According to ML-r²SCAN, TbFe4P12 (Im-3) has a plasma energy of 1.52 eV. According to ML-r²SCAN, B6Fe20Mn3 (Fm-3m, cubic) has a plasma energy of 2.77 eV. At the ML-r²SCAN level, Co7Y (Fm-3m, cubic) shows a plasma energy of 4.05 eV. According to ML-r²SCAN, L12 Au3Li has a plasma energy of 7.05 eV. At the ML-r²SCAN level, Gd2Os (Pnma, orthorhombic) shows a plasma energy of 2.35 eV. According to ML-r²SCAN, from the Fermi surface, FeN2Pd (Pmn21, orthorhombic) has an average plasma frequency of 2.65 eV. At the ML-r²SCAN level, Ag8Mg2Zn (Immm, orthorhombic) shows a plasma energy of 7.13 eV. At the ML-r²SCAN level, Au4FeNi (P4/mmm, tetragonal) shows a plasma energy of 5.96 eV. At the ML-r²SCAN level, CuIn3Pt4 (P4/mmm, tetragonal) shows a plasma energy of 6.45 eV. At the ML-r²SCAN level, Au6CaNi4 (P-6m2, hexagonal) shows a plasma energy of 3.79 eV. According to ML-r²SCAN, NZnZr3 (Cmcm, orthorhombic) has a r2SCAN plasma frequency of 3.35 eV. According to ML-r²SCAN, AuBiW5 (P3m1, trigonal) has a plasma energy of 3.86 eV.